tetragonal Hf$_{3}$Si$_{2}$(100) on a tetragonal TiAl(001) substrate
functional: ML-r2SCAN+rVV10
remark: this method failed a lab check
separation work: 4.0 J m-2

cubic Sc$_{2}$O$_{3}$(100) on a rhombohedral AlF$_{3}$(0001) substrate
functional: ML-r2SCAN+rVV10
remark: this method failed a lab check
separation work: 1.9 J m-2

hexagonal Pt$_{2}$Si$_{3}$(0001) on a tetragonal HgCdTe$_{2}$(001) [zincblende (100)] substrate
functional: ML-r2SCAN+rVV10
remark: this method failed a lab check
separation work: 1.0 J m-2

orthorhombic Ni$_{2}$Ge(101) on a hexagonal Ru(10$\bar{1}$0) substrate
functional: ML-r2SCAN+rVV10
remark: this method failed a lab check
separation work: 4.4 J m-2

orthorhombic P(010) on a δ-Ni$_{2}$Si(100) substrate
functional: ML-r2SCAN+rVV10
remark: this method failed a lab check
separation work: 2.1 J m-2

tetragonal NbAs(001) on an orthorhombic Zn$_{2}$SnO$_{4}$(001) [spinel (100)] substrate
functional: ML-r2SCAN+rVV10
remark: this method failed a lab check
separation work: 3.0 J m-2

cubic RuSi(100) on a cubic KMnF$_{3}$(100) substrate
functional: ML-r2SCAN+rVV10
remark: this method failed a lab check
separation work: 1.1 J m-2

Fd-3m YIr2(111) on P4/nmm PbClF(001)
functional: ML-r2SCAN+rVV10
remark: this method failed a lab check
separation work: 1.2 J m-2

tetragonal SnO$_{2}$(110) on a c-BN(110) substrate
functional: ML-r2SCAN+rVV10
remark: this method failed a lab check
separation work: 1.1 J m-2

cubic YZn(110) on a perovskite LaRhO$_{3}$(100) substrate, coincidence cell 2
functional: ML-r2SCAN+rVV10
remark: this method failed a lab check
separation work: 4.1 J m-2

tetragonal VNi$_{3}$(001) on a hexagonal Nb$_{5}$N$_{6}$(10$\bar{1}$0) substrate
functional: ML-r2SCAN+rVV10
remark: this method failed a lab check
separation work: 4.4 J m-2

wurtz-stannite AgCd$_{2}$GaS$_{4}$(100) on an anti-bixbyite Mg$_{3}$P$_{2}$(100) substrate
functional: ML-r2SCAN+rVV10
remark: this method failed a lab check
separation work: 1.2 J m-2

C49 ZrSi$_{2}$(010) on a cubic ZnSe(110) substrate
functional: ML-r2SCAN+rVV10
remark: this method failed a lab check
separation work: 1.5 J m-2

fluorite-type NiSi$_{2}$(110) on a cubic CaO(100) substrate
functional: ML-r2SCAN+rVV10
remark: this method failed a lab check
separation work: 0.7 J m-2

P63mc GaN(11-20) on P6422 TaSi2(10-10)
functional: ML-r2SCAN+rVV10
remark: this method failed a lab check
separation work: 2.8 J m-2

1T'-MoTe$_{2}$(001) on a γ-Sr$_{2}$GeSe$_{4}$(010) substrate
functional: ML-r2SCAN+rVV10
remark: this method failed a lab check
separation work: 0.3 J m-2

cubic GeTe(100) on an orthorhombic Mg$_{2}$SiO$_{4}$(100) substrate
functional: ML-r2SCAN+rVV10
remark: this method failed a lab check
separation work: 0.6 J m-2

hcp Os(0001) on a Chevrel-phase Mo$_{3}$Te$_{4}$(10$\bar{1}$1) substrate
functional: ML-r2SCAN+rVV10
remark: this method failed a lab check
separation work: 2.0 J m-2

R-3m CsICl2(01-12) on P-4m2 Ga2AsP(100) [zincblende (110)]
functional: ML-r2SCAN+rVV10
remark: this method failed a lab check
separation work: 0.5 J m-2

cubic Mo$_{3}$Si(111) on a mullite-type Bi$_{2}$Al$_{4}$O$_{9}$(100) substrate
functional: ML-r2SCAN+rVV10
remark: this method failed a lab check
separation work: 2.6 J m-2

Pm-3m Ti3AlN(100) on P63/mmc Hf(0001)
functional: ML-r2SCAN+rVV10
remark: this method failed a lab check
separation work: 3.7 J m-2

hexagonal CdS(10$\bar{1}$0) on a sulvanite-type Cu$_{3}$TaTe$_{4}$(110) substrate
functional: ML-r2SCAN+rVV10
remark: this method failed a lab check
separation work: 0.6 J m-2

Pm-3m FeRh(110) on I-42m V3S(110)
functional: ML-r2SCAN+rVV10
remark: this method failed a lab check
separation work: 3.5 J m-2

antifluorite Mg$_{2}$Si(110) on a hexagonal Nb$_{3}$Te$_{4}$(10$\bar{1}$0) substrate
functional: ML-r2SCAN+rVV10
remark: this method failed a lab check
separation work: 1.2 J m-2